Estimates, from a fitted model

Columns: ML-estimated lattice thermal conductivity [W/(m K)]; ML-estimated bulk modulus [GPa]; ML-estimated highest optical phonon frequency [meV]
Nb$_3$Al$_{0.22}$Ga$_{0.78}$, 7.2 189 34.0
TmBiAg2, 1.34 73 18.0
InSb$_4$Te$_7$ (P-3m1, No. 164), 0.64 37.5 19.8
CrSnS$_3$, 2.58 46.2 46.0
Sr0.752Yb0.188Mn4Sb12.07, 1.09 55 25.0
Ni0.6Sb6Pd0.4Ru, 1.67 88 29.3
NdSi₄Ge₁₂, 5.4 79 47.5
BaCu$_2$SnTe$_4$, 0.71 33.5 24.7
Li$_4$SiSe$_4$, 1.92 31.1 60.9
Ba$_{0.94}$CaMn$_3$Sb$_{12.07}$ (Im-3, No. 204), 1.00 47.7 25.8
RbCr$_5$Te$_8$, 1.69 40.9 30.7
In$_{0.95}$Fe$_{0.05}$Sb, 4.52 47.6 22.8
SrAg$_2$S$_2$, 1.19 57 31.0
Pr$_2$KAg$_3$Se$_5$, 0.80 46.1 24.7
La$_3$MgBi$_5$, 1.23 57 23.9
Mg3Mn2Ge (Fd-3m), 4.35 66 39.0